Estimates, from a fitted model

Table. ML-estimated bandgap [eV].
Ag3SBr0.3I0.7 = 1.0
Ca2NiB2O6 = 4.2
Sn0.1Te0.15Pb0.9O0.85 = 1.5
I-42d K0.09InCu0.68Ag0.21Te2 = 0.9
I-4 Cu2ZnSn0.92Si0.08S4 = 1.6
C2 Zn2Ge2SbP3 = 1.6
RbEuGeS3 = 2.1
Zr0.94Sc0.06O1.9174 = 5.4
BaSr(SeO4)2 = 5.0
FeTeH6C2F3 = 2.9
Ba2Bi2S3O2 = 1.7
In0.9Ga0.1N = 1.1
H2SiVO3SeF3 = 2.2
Zn0.7Hg0.3Se = 1.3
Fm-3m AgBiS1.8Se0.2 = 0.9
Sm0.08Dy1.92SO2 = 4.4
Pd0.05Pb0.95Br2 = 2.9
NaGdS1.98Se0.02 = 3.7
ErNi3AgSO4 = 1.8
BaHCl0.98F0.02 = 4.6
Ni1.58Ca0.42GeO4 = 3.7
ZnW0.8Mo0.2O4 = 3.4
Pr2CCl2 = 0.50
Bi0.3In0.7PdS = 0.8
Ca3GaAs3 = 1.1
Pr2Pt2O7 = 1.5
Pb1.7Ge0.3O = 1.1
Ga3As0.04Sb0.96P2 = 1.7
CaAg0.92Cu0.08As = 0.56
Bi3.75La0.25Ti3O12 = 3.6
Sr2ZnO2Mg2S2 = 3.7
CsPrSe2 = 2.9